Rough figures, taken from calculations and perturbed at random.

At the approximate r²SCAN level, the partition energy ΔE (in Ge − in Si0.25Ge0.75) for Li as an interstitial at the interface of Ge on Si0.25Ge0.75(001) (1.59×10¹⁴ per cm²) (remark: the alloy is an ordered stand-in) is -0.02 eV.
In the approximate r²SCAN description of the In0.25Ga0.75As/GaAs(001) heterojunction with an interfacial H interstitial (1.56·10¹⁴ at./cm²), the E(dopant in In0.25Ga0.75As) − E(dopant in GaAs) is about -0.2 eV.
Turning to Ge in place of Al or In at the interface of In0.5Al0.5As on InP(001) (1.43×10¹⁴ per cm²), the approximate r²SCAN E(dopant in In0.5Al0.5As) − E(dopant in InP) amounts to -0.2 eV.
Here the E(dopant in Al0.5Ga0.5As) − E(dopant in GaAs) for tin substituted for aluminum or gallium at the interface between Al0.5Ga0.5As and the GaAs(001) substrate (1.56·10¹⁴ at./cm²) is given by approximate HSE as about -0.08 eV.
The short answer is that the approximate HSE impurity energy in bulk germanium relative to bulk silicon for Te replacing Ge or Si at the interface between Ge and the Si(001) substrate (1.69·10¹⁴ at./cm²) is about 0.06 eV.
Result for Fe_Al, Fe_Ga or Fe_In at the In0.5Al0.5As/In0.5Ga0.5As(001) interface (1.44·10¹⁴ at./cm²), approximate HSE level, E(dopant in In0.5Al0.5As) − E(dopant in In0.5Ga0.5As): 0.1 eV.
Entry for substitutional Sb on Ge or Si sites at the Si0.75Ge0.25/Si(110) interface (1.19·10¹⁴ at./cm²) (remark: the alloy is an ordered stand-in): approximate r²SCAN partition energy ΔE_part (Si0.75Ge0.25 − Si) = -0.02 eV.
The value we adopt for the approximate HSE partition energy ΔE_part (Si0.75Ge0.25 − Si) of substitutional N on Ge or Si sites at the Si0.75Ge0.25/Si(110) interface (1.19·10¹⁴ at./cm²) (remark: another sort of site lies lower; the alloy is an ordered stand-in) is about -0.3 eV.
Going by approximate HSE, the E(dopant in In0.5Al0.5P) − E(dopant in In0.5Ga0.5P) for Be_Al, Be_Ga or Be_In at the In0.5Al0.5P/In0.5Ga0.5P(001) interface (1.55·10¹⁴ at./cm²) should be about 0.2 eV.
